Surrogate-model predictions:

The (100) surface of TiSiO4 [I41/amd] (from the bulk band edges) was studied in ML-r2SCAN, where its VBM depth below vacuum equals 8.20 eV.

Within ML-r²SCAN with HSE06's shift, amorphous Si28.1Hf4.1Ba1.7O66.1 (remark: a learned potential made the glass; this method failed a lab check) is found to have an estimated Tauc gap of 6.49 eV.

Within an ML model of the study of adsorption in HSE06+D4 (starting from r²SCAN+rVV10's structures), a (1 1 -1)-oriented surface of monoclinic AlBa3N3 [P21/c] is found to have a sulfur adsorption energy E_ads at the HSE06-D4 level of -2.38 eV.

Rh2Si on GaAs(001) was studied in ML-r2SCAN, where its energy per unit interface area equals 1.07 J m-2.

Within ML-r²SCAN+rVV10, a (0 0 1)-oriented surface of monoclinic As3Se6Y [P21/m] is found to have an E_surf of 0.22 J m-2.

Within ML-r2SCAN, triclinic H2I3NaO9 [P1] is found to have an effective mass of holes of 4.5 m₀.

Within ML-r2SCAN, the (111) surface of ZrIrZn [Cmcm] is found to have an E_surf of 1.82 J m-2.

rhombohedral Ag3S3SbV [R3m] was studied in ML-r2SCAN (remark: without LO-TO splitting), where its highest-frequency Γ mode without LO–TO splitting equals 409 cm^-1.